{"formula": "monoclinic RbTmSeO3Cl2", "sg": "P2_1/c", "xc": "ML-r2SCAN", "valence-band hole effective mass [m₀]": 11.2}
{"formula": "TeCu4P10", "sg": "R3m", "xc": "ML-r2SCAN", "valence-band hole effective mass [m₀]": 0.57}
{"formula": "triclinic GdNa2RbF6", "sg": "P1", "xc": "ML-r2SCAN", "valence-band hole effective mass [m₀]": 33}
{"formula": "monoclinic V2K2AsPO10", "sg": "P2_1", "xc": "ML-r2SCAN+U", "valence-band hole effective mass [m₀]": 17.4}
{"formula": "trigonal La2O3", "sg": "P-3m1", "xc": "ML-r2SCAN", "valence-band hole effective mass [m₀]": 1.97}
{"formula": "orthorhombic Sc2La2C2Br3Cl", "sg": "Cmcm", "xc": "ML-r2SCAN+rVV10", "valence-band hole effective mass [m₀]": 1.25}
{"formula": "monoclinic Mg3GeO8Ac2", "sg": "C2/m", "xc": "ML-r2SCAN", "valence-band hole effective mass [m₀]": 2.22}
{"formula": "triclinic NaRb2KO12", "sg": "P-1", "xc": "ML-r2SCAN", "valence-band hole effective mass [m₀]": 7.5}
{"formula": "tetragonal Bi5Sr8Cl", "sg": "I-4", "xc": "ML-r2SCAN+rVV10", "valence-band hole effective mass [m₀]": 0.55}
{"formula": "monoclinic BeCu2SiTe3S", "sg": "Cm", "xc": "ML-r2SCAN", "valence-band hole effective mass [m₀]": 0.38}
{"formula": "orthorhombic SnFeTeS", "sg": "Pca2_1", "xc": "ML-r2SCAN", "valence-band hole effective mass [m₀]": 2.13}
{"formula": "tetragonal HInBr4", "sg": "I-4", "xc": "ML-r2SCAN+rVV10", "valence-band hole effective mass [m₀]": 2.99}
{"formula": "CaMnFe4O8", "sg": "F-43m", "xc": "ML-r2SCAN+U", "valence-band hole effective mass [m₀]": 2.39}
{"formula": "tetragonal AgZnSrRbCl6", "sg": "P-4m2", "xc": "ML-r2SCAN+rVV10", "valence-band hole effective mass [m₀]": 1.43}
{"formula": "CuFe2F8", "sg": "C2/m", "xc": "ML-r2SCAN+U+rVV10", "valence-band hole effective mass [m₀]": 10.1}
{"formula": "tetragonal ordered CdSe0.25S0.75", "sg": "I-42m", "xc": "ML-r2SCAN", "valence-band hole effective mass [m₀]": 0.90}